Within ML-r²SCAN+rVV10 with HSE06 band edges, Os(0001) bonded to PbWO4(101) is found to have a Schottky barrier to the conduction band of 1.98 eV.
Within ML-r²SCAN+rVV10 with HSE06 band edges, the HfO2(010) (Pbca)/SnO2(100) (P42/mnm) interface is found to have a valence band offset (HfO2 relative to SnO2) of -0.18 eV.
Within ML-r²SCAN+rVV10 with HSE06 band edges, 1L SnS2 in contact with Sn(101) (remark: this method failed a lab check) is found to have a Schottky barrier to the conduction band of 0.19 eV.
Within ML-r2SCAN, a dilute Sn solute in Ta (space group Pm-3n) is found to have a ΔH_sol (elemental solute reference) of -0.51 eV.